Estimated by a model fitted to DFT

Calculations on a defect pair of a tantalum-on-hafnium substitution and interstitial sodium in monoclinic HfO$_2$ (P2$_1$/c, no. 14) with surrogate HSE06 hybrid DFT (remark: shallow levels aren't counted) yield a transition level ε(0/1-) measured from the VBM of 5.62 eV.

Calculations on a defect pair of a phosphorus vacancy and interstitial nitrogen in InP with surrogate HSE06 hybrid DFT (remark: shallow levels aren't counted) yield a transition level ε(2+/1+) measured from the VBM of 0.4 eV.

With surrogate HSE06 hybrid DFT, we obtain for a defect pair of a lanthanum-on-zirconium substitution and interstitial iron in ordered Hf$_{0.5}$Zr$_{0.5}$O$_2$ (Pc, no. 7) (an ordered alloy) (remark: shallow levels aren't counted) a transition level ε(1+/0) measured from the VBM of 2.72 eV.

Calculations on a defect pair of interstitial copper and interstitial hydrogen in alpha-Al$_2$O$_3$ with ML-HSE06 hybrid DFT (remark: shallow levels aren't counted) yield a transition level ε(2+/0) measured from the VBM of 4.87 eV.

With estimated HSE06 hybrid DFT, we obtain for a defect pair of a palladium-on-germanium substitution and a sulfur-on-germanium substitution in zinc-blende Si$_{0.5}$Ge$_{0.5}$ (an ordered alloy) (remark: shallow levels aren't counted) a transition level ε(0/1-) measured from the VBM of 1.02 eV.

Calculations on a defect pair of an iodine-on-nitrogen substitution and a titanium-on-boron substitution in h-BN (P6$_3$/mmc, no. 194) with estimated HSE06 hybrid DFT (remark: shallow levels aren't counted) yield a transition level ε(2+/1+) measured from the VBM of 1.89 eV.

Calculations on a defect pair of a substitutional arsenic impurity and interstitial chromium in Si with ML-HSE06 hybrid DFT (remark: shallow levels aren't counted) yield a transition level ε(2+/1+) measured from the VBM of 0.61 eV.

Calculations on a defect pair of interstitial copper and interstitial nitrogen in alpha-quartz O$_2$Si with ML-estimated HSE06 hybrid DFT (remark: shallow levels aren't counted) yield a transition level ε(3+/2+) measured from the VBM of 0.06 eV.